Q: What does ML-r²SCAN with HSE06 band edges give for a CaSi contact to H-terminated diamond (001) (remark: this method failed a lab check)?
A: The barrier height Φ_Bp is 1.6 eV.

Task: estimate the ML-r²SCAN with HSE06 band edges result for a Mg5Ga2 contact to β-Ga2O3 (001) (remark: this method failed a lab check).
Answer: barrier height Φ_Bp 4.2 eV

Q: What does ML-r²SCAN with HSE06 band edges give for Pt3Si on In2AsP(001) (remark: this method failed a lab check)?
A: The barrier height Φ_Bp is 0.7 eV.

Q: What does ML-r²SCAN with HSE06 band edges give for Mo2B on AlP(110) (remark: this method failed a lab check)?
A: The barrier height Φ_Bp is 1.7 eV.

Task: estimate the ML-r²SCAN with HSE06 band edges result for a NbCrN contact to H-terminated diamond (001) (remark: this method failed a lab check).
Answer: barrier height Φ_Bp 0.6 eV

Task: estimate the ML-r²SCAN with HSE06 band edges result for a Mo2C contact to SiGe (001) (remark: this method failed a lab check).
Answer: barrier height Φ_Bp 0.4 eV

Q: What does ML-r²SCAN with HSE06 band edges give for a NiGe contact to GaN (0001) (remark: this method failed a lab check)?
A: The barrier height Φ_Bp is 2.0 eV.

Task: estimate the ML-r²SCAN with HSE06 band edges result for HfIr3 on AlGaN2(10-10) (remark: this method failed a lab check).
Answer: barrier height Φ_Bp 2.2 eV